{"formula": "tetragonal Al₇CsN₆O₂", "sg": "I4̄m2, tetragonal", "xc": "ML-HSE06", "estimated bandgap [eV]": 4.48}
{"formula": "tetragonal intermetallic TiNbMoRh", "sg": "P4mm, tetragonal", "xc": "ML-r²SCAN", "average linear thermal expansion coefficient at 300 K [ppm/°C]": 6.8}